Approximate values from a learned model for possibly hypothetical materials (not first-principles results):

Within ML-DFT-r2SCAN, Mg6IrBi2 (P-62m, #189) is found to have a compression modulus of 51.4 GPa.
Within ML-r²SCAN with hybrid band edges, amorphous Hf2N2O7 on top of 4H-SiC (remark: a learned potential made the glass; this method failed a lab check) is found to have an electron injection barrier of 0.54 eV.
Within an ML model of a learned potential, amorphous silicon lanthanum titanium oxynitride (Si0.59La0.38Ti0.03O1.25N0.373) is found to have a mass density of 4.30 g/cm³.
Within ML-DFT-r2SCAN, amorphous Ir71Y29 oxide (remark: a learned potential made the glass) is found to have a static dielectric constant of 16.0.